Machine-learning estimates, not calculations

wurtzite GaN, complex of a single Ge atom replacing Ga and substitutional Cu on the Ga site at nearest-neighbour separation
functional: ML-estimated HSE06
equilibrium binding energy at mid-gap: 0.82 eV

HfO2 (space group Pca21), Mn_Hf bound to a nearest-neighbour Hf vacancy in the -4 charge state, polar orthorhombic
functional: estimated HSE06
energy barrier for diffusion (excluding formation): 2.75 eV

3C-SiC, nearest-neighbor pair of interstitial hydrogen and tellurium substituting for carbon
functional: ML-estimated HSE06
binding energy for E_F pinned at mid-gap: 0.21 eV

HfZrO4 (space group Pc), nearest-neighbour pair of Cd at a site normally held by Zr and Al on the Hf sublattice, an ordered alloy
functional: ML-HSE06
binding energy for Al_Hf(-1) + Cd_Zr(-2) → Al_Hf–Cd_Zr(-3): -0.01 eV

low quartz (SiO2), Be_i defect adjacent to Al occupying one Si site
functional: ML-HSE06
binding energy (positive if they attract) (Al_Si(-1) + Be_i(+2) → Al_Si–Be_i(+1)): 2.89 eV